Machine-learned estimates follow: all values approximate what the named method would give, and none is a calculation or measurement. Some random noise has been added.

ML-r2SCAN | Bi at a site normally held by Si at the interface between YAu and Si(110) (remark: an idealized interface) | minimum segregation energy (interface minus semiconductor interior, at the most favourable site) | about -1.8 eV
The table lists the ML-r2SCAN interface segregation energy (lowest-energy interface site minus semiconductor bulk site) for a single Cr interstitial placed at the Sr-on-Si(110) interface (remark: an idealized interface) as -1.5 eV.
Evaluating the best-site segregation energy for the V5Si3/Ge(001) interface with Ga at a site normally held by Ge (remark: an idealized interface) with ML-r2SCAN gives -0.47 eV.
The value we adopt for the ML-r2SCAN best-site segregation energy of the N-on-Si substitution at the Si(111) face beneath a layer of V4As3 (relaxed from COD 1527137) (remark: an idealized interface) is about -2.63 eV.
Using ML-r2SCAN, we find that the segregation energy (best interface site versus semiconductor bulk, negative values favour pile-up) for interstitial Pt placed at the Sc2Pt-on-Si(001) interface (remark: an idealized interface) is -3.1 eV.
The ML-r2SCAN functional places the interface segregation energy (lowest-energy interface site minus semiconductor bulk site) for an interface between Gd5Si3 and Ge(111) containing Ru at an interstitial site (remark: an idealized interface) at about -3.77 eV.
For a system consisting of the Mo_i defect at the interface between Pt5Ga3 (relaxed from COD 1523253) and Ge(001) (remark: an idealized interface), the ML-r2SCAN energy of segregation (dopant at the optimal interface site minus dopant in the semiconductor) is -2.3 eV.
The value we adopt for the ML-r2SCAN segregation energy per dopant atom of substitutional C on the Si site where La meets Si(110) (remark: an idealized interface) is about -1.48 eV.
This section concerns an interstitial Pt atom at the junction of Sr (fcc) and SiGe(001) (remark: an idealized interface), whose segregation energy in ML-r2SCAN is about -3.1 eV.
The ML-r2SCAN number for the dopant segregation energy of LaSn3 on Si(110) with one Cr atom in an interstitial position at the interface (remark: an idealized interface) is -2.2 eV.
The interfacial dopant segregation energy that ML-r2SCAN assigns to N at a site normally held by Si at the interface of PtAl2 (relaxed from COD 9009032) on Si(110) (remark: an idealized interface) is -2.4 eV.
For the dopant segregation energy (best interface site relative to the semiconductor interior, negative if the interface is preferred) of Cr at an interstitial site located at the Si(001)/Hf4CuSi4 boundary (remark: an idealized interface), ML-r2SCAN yields -2.4 eV.
The ML-r2SCAN data give the interface segregation energy (referenced to the dopant inside the semiconductor, negative if the best interface site attracts it) for a single Sc interstitial at the interface of Si(110) with an overlayer of IrO2 (rutile type) (remark: an idealized interface) as -3.46 eV.
In the case of an interface between Pd2Ge and SiGe(001) containing Sn on the Si sublattice (remark: an idealized interface), the segregation energy per dopant atom from ML-r2SCAN is -0.36 eV.
Result for Nb at an interstitial site at the Ge(111) face beneath a layer of Pt2Ge (Fe2P type) (remark: an idealized interface), ML-r2SCAN level, segregation energy (best interface site versus semiconductor bulk, negative values favour pile-up): -2.7 eV.
According to ML-r2SCAN, the interfacial segregation energy for P on the Si sublattice at an interface site in the RhSn (relaxed from COD 1538742)/Si(111) stack (remark: an idealized interface) equals about -0.90 eV.
The ML-r2SCAN functional places the bulk-to-interface segregation energy for one O atom in an interstitial position at the buried interface of Ca5Ge3-covered SiGe(001) (remark: an idealized interface) at -2.1 eV.
The table lists the ML-r2SCAN minimum segregation energy (interface minus semiconductor interior, at the most favourable site) for Be substituting for Ge at the interface that Ge(001) forms with Nb (remark: an idealized interface) as -0.8 eV.
